| crystal | space group | system | method | remark | result |
|---|---|---|---|---|---|
| KCrSeS | R3m | (11-20) surface | ML-r²SCAN | - | surface energy 0.58 J/m² |
| orthorhombic BaAg$_{2}$GaS$_{4}$ | I222 | - | ML-r²SCAN | - | resistivity at 300 K 73 μΩ cm |
| Na$_{x}$Ag$_{1-x}$NbO$_{3}$ (x = 0.5)–Ca$_{x}$Pb$_{1-x}$ZrO$_{3}$ (x = 0.5) heterointerface, coherently strained to (001)-oriented LaInO$_{3}$ | - | - | an ML model of a dielectric-dependent hybrid+SOC | this method failed a lab check | hole barrier from the first layer into the second -0.32 eV |
| tetragonal Nb$_{2}$CoSb | I4/mmm | (0 0 1) surface | ML-r²SCAN | - | surface energy 1.50 J/m² |
| orthorhombic Mn$_{3}$B$_{2}$ | Pnma | neutral vacancy on the Mn sublattice (VMn), Mn-rich | ML-r²SCAN | - | defect formation energy 2.12 eV |
| La4As2Se3 | Immm | (121) surface | ML-r2SCAN+rVV10 | - | surface energy 0.66 J/m² |
| AlSb(110) covered by TaAl$_{3}$ | - | - | ML-r²SCAN | - | interface energy 1.38 J/m² |
| AlGaN$_{2}$(000$\bar{1}$) covered by RhSi | - | - | ML-r²SCAN | - | interface energy 1.68 J/m² |
| amorphous Hf52Sr48 oxide | - | - | ML-r2SCAN+rVV10 | a learned potential made the glass | formation energy -3.53 eV/atom |
| Sb6ZnSe10 | R-3m | (0001) surface, from the bulk band edges | ML-r2SCAN+rVV10 | - | ionization potential 5.20 eV |
| orthorhombic ZnGaAsTe | Pmn2$_{1}$ | (1 2 0) surface, from the bulk band edges | ML-HSE06 | - | ionization potential 5.29 eV |
| orthorhombic SrLaSi$_{2}$ | Cmcm | - | ML-r²SCAN | - | shear modulus 39.8 GPa |